Estimates, from a fitted model

Each compound, then its ML-estimated bulk modulus [gigapascals]
Sr2LiReN4 (space group P21/m, No. 11) 78
AgBr0.5I0.5 26.6
P2S5 (diphosphorus pentasulfide) 10.4
CeAgRh 99
Nb0.98W0.02 (space group Im-3m, No. 229) 175
Al4GeC4 167
RbYF4 48.5
SrReH9 (space group P63/mmc) 26.4
Al0.64In0.1235Zn0.0065Ga0.23N 187
NdYbSi2 78
Ti2NiN 195
LaV6Sn6 115